The (001) facet of NiPdSe3 (No. 11) was studied in ML-DFT (r2SCAN), where its ΔE_N* (r2SCAN) equals 2.23 eV.